Machine-learning estimates, not calculations

According to ML-HSE06, the P_O-Ti_Hf complex in polar orthorhombic HfO2 (remark: shallow levels aren't counted) has a -1/-2 charge-state transition energy above the VBM of 4.28 eV.

According to surrogate HSE06, a Sn_Al substitution paired with a V_O vacancy in theta-Al2O3 has a binding energy (positive if they attract) (Sn_Al(-1) + v_O(-1) → Sn_Al–v_O(-2)) of 1.68 eV.

At the estimated HSE06 level, Se occupying one Si site in the first coordination shell of interstitial Mn in silicon shows an energy gain upon Se_Si(+1) + Mn_i(+1) → Se_Si–Mn_i(+2) of 0.42 eV.

At the estimated HSE06 level, a single Na atom replacing Al and N at an interstitial site side by side in wurtzite AlN (remark: shallow levels aren't counted) shows a transition level below conduction band (+2/+1) of 4.76 eV.

According to ML-estimated HSE06, the P_C substitutional defect next to a single Cl interstitial in 4H-SiC (P63mc) has a binding energy (positive if they attract) (Fermi level at the conduction band's bottom) of 0.56 eV.

At the surrogate HSE06 level, the Nb_Ga-N_i pair in wurtzite GaN shows a E_B (neutral) of 2.04 eV.

According to ML-HSE06, the Mo_Ga-Mo_Ga complex in β-Ga2O3 has a binding energy (Fermi level at the conduction band's bottom) of 0.19 eV.

According to estimated HSE06, the first-neighbour pair formed by one N atom in an interstitial position and the H_i defect in wurtzite ZnO has a charge-conserving binding energy for H_i(+1) + N_i(0) → H_i–N_i(+1) of 0.74 eV.